Surrogate-model predictions

| crystal | theory | remark | work of separation [J/m²] |
|---|---|---|---|
| P-3m1 PtSe2(0001) on P63/mmc Re(10-11) | ML-r2SCAN+rVV10 | - | 2.2 |
| VH2(110)/XeF4(10-2) stack | ML-r2SCAN+rVV10 | this method failed a lab check: work of separation | 4.4 |
| Au(100)/BaMg2P2(0001) stack | ML-r2SCAN+rVV10 | this method failed a lab check: work of separation | 1.5 |
| ScGe(111)/Ca(110) stack | ML-r2SCAN+rVV10 | - | 1.3 |
| Nb3Pt(110)/K2PtCl4(001) stack | ML-r2SCAN+rVV10 | this method failed a lab check: work of separation | 1.7 |
| LuMg(111)/Ti2GaN(0001) stack | ML-r2SCAN+rVV10 | - | 2.9 |
| OsAl2(001)/SiC2N4(100) stack | ML-r2SCAN+rVV10 | - | 1.7 |
| Fm-3m CaO(100) on Pnma SrGd2O4(001) | ML-r2SCAN+rVV10 | - | 1.1 |
| P42/mnm MoO2(001) on P4/mmm NbIr(100) | ML-r2SCAN+rVV10 | - | 3.7 |
| Ce(111)–CaMoO4(001) interface | ML-r2SCAN+rVV10 | this method failed a lab check: a work of adhesion's change between two substrates | 2.2 |
| HfH2(101)/CuSe2(010) stack | ML-r2SCAN+rVV10 | - | 2.1 |
| Hf(10-10)/SrSe(100) stack | ML-r2SCAN+rVV10 | this method failed a lab check: work of separation | 1.1 |
| FePt(001)/CdF2(111) stack | ML-r2SCAN+rVV10 | this method failed a lab check: work of separation | 1.4 |
| TaN(10-11) [P-62m]/MgSc2S4(100) stack | ML-r2SCAN+rVV10 | this method failed a lab check: work of separation | 1.7 |
| AgLaOS(001)/AgCuS(110) stack | ML-r2SCAN+rVV10 | - | 1.6 |
| P4/mbm Mo3B2(201) on Pm-3m CoGa(110) | ML-r2SCAN+rVV10 | - | 3.8 |
| Au(111)/Na2O(110) stack | ML-r2SCAN+rVV10 | this method failed a lab check: work of separation | 1 |
| CoPt(101)/K2PtCl4(201) stack | ML-r2SCAN+rVV10 | this method failed a lab check: work of separation | 0.5 |
| Sr2SnS4(010)/AlInP2(100) [zincblende (110)] stack | ML-r2SCAN+rVV10 | - | 0.8 |
| C2/c Ta2O5(100) on Pca21 HfO2(110) | ML-r2SCAN+rVV10 | - | 2 |
| Nb2C(201)/Ni2B(101) stack | ML-r2SCAN+rVV10 | - | 4.5 |
| HoTl(100)/PdAs2(100) stack | ML-r2SCAN+rVV10 | - | 2.9 |
| VB(010)/InBi(001) stack | ML-r2SCAN+rVV10 | - | 2.5 |
| Tc(10-10)/Sr3SnO(100) stack | ML-r2SCAN+rVV10 | - | 2.1 |